{"compound": "Ta12W12Os5Sc3", "space_group": "Im-3", "system": "(301) surface", "method": "ML-r²SCAN", "surface energy per unit area [J m⁻²]": 3.20}
{"compound": "Si3Ni2SnPt2", "space_group": "P2_1, No. 4", "method": "ML-r²SCAN", "plasma frequency ωp [eV]": 3.89}
{"compound": "Cs2HfBr6", "space_group": "Fm-3m, No. 225", "method": "ML-r2SCAN+rVV10", "predicted Eg [eV]": 3.68}
{"compound": "Ba6SnO8", "space_group": "Fm-3m, No. 225", "method": "ML-HSE06", "predicted Eg [eV]": 2.97}